Machine-learning estimates, not calculations

[ML-r2SCAN+rVV10] Nb₃B₂(111) on top of MoC(10-10): interfacial work of separation = 5.11 J m⁻²